# Learned estimates of DFT results for materials that may not exist (not simulated directly)

We ran ML-r2SCAN meta-GGA on a-Al2O3-SiO2-MgO (molar ratio 35.1:48.6:16.2) (remark: a learned potential made the glass) and found that its static dielectric constant ε0 is 6.8.
When a-SnO2-ZnO-Ga2O3 (molar ratio 57.8:35.3:7) is calculated with ML-r2SCAN meta-GGA (remark: a learned potential made the glass), the static dielectric constant ε0 is 14.
When a-SnO2-ZnO-WO3 (molar ratio 59:31:10) is calculated with ML-r2SCAN meta-GGA (remark: a learned potential made the glass), the static dielectric constant ε0 is 15.
When amorphous Si67B16Ti13Pb4 oxide is calculated with ML-r2SCAN meta-GGA (remark: a learned potential made the glass), the static dielectric constant ε0 is 5.0.
When a-SiO2-B2O3-GeO2 (molar ratio 70.7:22:7.3) is calculated with ML-r2SCAN meta-GGA (remark: a learned potential made the glass), the static dielectric constant ε0 is 3.7.
We ran ML-r2SCAN meta-GGA on a-Si0.59Hf0.33Ti0.08O1.36N0.43 (remark: a learned potential made the glass) and found that its static dielectric constant ε0 is 10.
We ran ML-r2SCAN meta-GGA on amorphous Ge68Fe17Ti12Te3 oxide (remark: a learned potential made the glass) and found that its static dielectric constant ε0 is 8.
We ran ML-r2SCAN meta-GGA on a-SiO2-Al2O3-B2O3-GeO2 (molar ratio 74.1:9.4:8.2:8.2) (remark: a learned potential made the glass) and found that its static dielectric constant ε0 is 4.2.